Estimated by a model fitted to DFT

1. Mo(110)/Mo-terminated MoB2(0001) (rhombohedral MoB2 structure) interface: estimated r2SCAN+rVV10 (remark: this method has passed no lab check, and failed one on pairs that react) ideal work of separation (W_sep) 5.29 J/m^2
2. Pt(001)/Ti-terminated Ti2SC(0001) (211 MAX structure) interface: estimated r2SCAN+rVV10 (remark: this method has passed no lab check, and failed one on pairs that react) ideal work of separation (W_sep) 6.54 J/m^2
3. Au(111) [Fm-3m]/Mg2GeO4(110) [Fd-3m]: estimated r2SCAN+rVV10 (remark: this method failed a lab check: work of separation) separation work 0.88 J/m^2
4. I4/mcm Mo5Ge3(101) on P42/mnm SnO2(101): estimated r2SCAN+rVV10 (remark: this method failed a lab check: work of separation) separation work 2.85 J/m^2
5. SrPd2(110) [Fd-3m]/C(110) [Fd-3m]: estimated r2SCAN+rVV10 (remark: this method failed a lab check: work of separation) separation work 2.92 J/m^2
6. BP(110) [F-43m]/BeO(10-10) [P63mc]: estimated r2SCAN+rVV10 separation work 0.91 J/m^2
7. TiB2(10-11) [P6/mmm]/FeAl3Si2(110) [Pbcn]: estimated r2SCAN+rVV10 separation work 3.19 J/m^2
8. ScRh3(100) [Pm-3m]/Pd7Se2(10-1) [P21/c]: estimated r2SCAN+rVV10 separation work 3.75 J/m^2
9. Sn(100) [I41/amd]/ZnTe(110) [F-43m]: estimated r2SCAN+rVV10 (remark: this method failed a lab check: work of separation) separation work 0.43 J/m^2
10. Fd-3m LaNi2(111) on P42/nmc HfO2(100): estimated r2SCAN+rVV10 (remark: this method failed a lab check: work of separation) separation work 1.83 J/m^2
11. FeSi(110) [P213]/ZrO2(100) [P42/nmc]: estimated r2SCAN+rVV10 separation work 1.6 J/m^2
12. P213 RhSi(110) on P-4m2 HgCdTe2(100) [zincblende (110)]: estimated r2SCAN+rVV10 (remark: this method failed a lab check: work of separation) separation work 1.06 J/m^2
13. ScPt(110) [Pm-3m]/Mo2B(001) [I4/mcm]: estimated r2SCAN+rVV10 separation work 3.66 J/m^2
14. Li(110)/Y-terminated YB2(0001) (aluminium diboride structure) interface: estimated r2SCAN+rVV10 (remark: this method has passed no lab check, and failed one on pairs that react) ideal work of separation (W_sep) 1.4 J/m^2
15. Fd-3m PrPt2(100) on P63/mmc MoS2(0001): estimated r2SCAN+rVV10 (remark: this method failed a lab check: work of separation) separation work 1.12 J/m^2
16. BiVO4(010) [Pbcn]/MgGeN2(100) [Pna21]: estimated r2SCAN+rVV10 separation work 1.32 J/m^2
17. BN(111)A [F-43m]/TlBiTe2(0001) [R-3m]: estimated r2SCAN+rVV10 separation work 0.51 J/m^2
18. YSi(010) [Cmcm]/Fe(100) [Im-3m]: estimated r2SCAN+rVV10 separation work 2.46 J/m^2
19. Cu(001)/VB(101) (CrB structure) interface: estimated r2SCAN+rVV10 (remark: this method has passed no lab check, and failed one on pairs that react) ideal work of separation (W_sep) 3.45 J/m^2
20. Fm-3m TaN(100) on I-42m Cu2CdSnTe4(001): estimated r2SCAN+rVV10 (remark: this method failed a lab check: work of separation) separation work 1.15 J/m^2
21. Pm-3m ScPd3(110) on Fm-3m Al(100): estimated r2SCAN+rVV10 separation work 4.16 J/m^2
22. MoGe2(101) [Pnma]/CrSb(0001) [P63/mmc]: estimated r2SCAN+rVV10 separation work 2.47 J/m^2
23. TiSi2(001) [Fddd]/Ta2O5(100) [C2/c]: estimated r2SCAN+rVV10 (remark: this method failed a lab check: work of separation) separation work 1.44 J/m^2
24. TaO2(100) [P42/mnm]/Cs2TeBr6(111) [Fm-3m]: estimated r2SCAN+rVV10 (remark: this method failed a lab check: work of separation) separation work 0.37 J/m^2